- Ia-3 Gd2O3(110) covered by P6_3/mmc Ho(10-10): ML-r2SCAN+rVV10 with HSE06 band edges (remark: this method failed a lab check; 4f levels left out) n-type barrier height 0.8 eV
- R-3 La4Ti3O12(0001) covered by R-3c Zr3O(0001): ML-r2SCAN+rVV10 with HSE06 band edges (remark: this method failed a lab check) n-type barrier height 0.3 eV
- Fm-3m Cs2PbCl6(111) covered by Pm-3m Ba3SnO(110): ML-r2SCAN+rVV10 with HSE06 band edges (remark: this method failed a lab check) n-type barrier height -0.2 eV
- P3_121 Te(10-10) covered by P4/mmm MnIr(110): ML-r2SCAN+rVV10 with HSE06 band edges (remark: this method failed a lab check) n-type barrier height 0.3 eV
- I4/mmm In(001) on P4/nmm LaOCl(001): ML-r2SCAN+rVV10 with HSE06 band edges (remark: this method failed a lab check) n-type barrier height 1.5 eV
- Pmna PdP2O6(210) covered by Fm-3m TiN(100): ML-r2SCAN+rVV10 with HSE06 band edges (remark: this method failed a lab check) n-type barrier height 2.3 eV
- I-42d AgGaSe2(110) covered by P6_3/mmc Ti(10-10): ML-r2SCAN+rVV10 with HSE06 band edges (remark: this method failed a lab check) n-type barrier height 0.1 eV
- Fm-3m MgO(100) covered by Fd-3m ZrW2(111): ML-r2SCAN+rVV10 with HSE06 band edges (remark: this method failed a lab check) n-type barrier height 2.4 eV
- P4_2/nmc ZrO2(001) covered by Im-3m W(111): ML-r2SCAN+rVV10 with HSE06 band edges (remark: this method failed a lab check) n-type barrier height 1.3 eV
- P-4m2 InGaAs2(100) [zincblende (110)] covered by P4/nmm HfSiS(001): ML-r2SCAN+rVV10 with HSE06 band edges (remark: this method failed a lab check) n-type barrier height 0.2 eV
- P2_1/c Ag2SiS3(001) covered by Fd-3m Bi2Ru2O7(100): ML-r2SCAN+rVV10 with HSE06 band edges (remark: this method failed a lab check) n-type barrier height 1.2 eV
- Fm-3m Au(110) on Fm-3m Li2S(111): ML-r2SCAN+rVV10 with HSE06 band edges (remark: this method failed a lab check) n-type barrier height 2.2 eV
- F-43m CuBr(110) covered by P4_2/mnm TaO2(100): ML-r2SCAN+rVV10 with HSE06 band edges (remark: this method failed a lab check) n-type barrier height 0.9 eV
- Pnma Sb2S3(101) covered by Fd-3m LuIr2(100): ML-r2SCAN+rVV10 with HSE06 band edges (remark: this method failed a lab check) n-type barrier height 0.8 eV
- I-42m Ag2BaGeS4(110) covered by Pm-3m NdCd(100), coincidence cell 2: ML-r2SCAN+rVV10 with HSE06 band edges (remark: this method failed a lab check; 4f levels left out) n-type barrier height 0.2 eV
- P-6m2 GaSe(0001) covered by P6_3/mmc NiSb(10-10): ML-r2SCAN+rVV10 with HSE06 band edges (remark: this method failed a lab check) n-type barrier height 1.0 eV